Machine-learning estimates, not calculations

Q: What does surrogate HSE06 give for C(Zr)-Fe(Zr) in monoclinic zirconia [P2_1/c] (remark: shallow levels aren't counted)?
A: The transition level ε(2-/1-) measured down from the CBM is 2.04 eV.

Task: estimate the ML-estimated HSE06 result for interstitial Be neighboring interstitial vanadium in β-silicon nitride.
Answer: complex binding energy ((Be(i)-vanadium(i))³⁺ from Be(i)²⁺ + vanadium(i)¹⁺, > 0 is attractive) -0.83 eV

Q: What does estimated HSE06 give for Zr(Mo)-Mn(i) in 2H-molybdenum disulfide [P6_3/mmc]?
A: The complex binding energy ((Zr(Mo)-Mn(i))⁰ from Zr(Mo)²⁻ + Mn(i)²⁺, > 0 is attractive) is 1.81 eV.

Q: What does ML-HSE06 give for C(Mg)-P(Mg) in rock-salt magnesium oxide (remark: shallow levels aren't counted)?
A: The transition level ε(1-/0) measured from the VBM is 4.87 eV.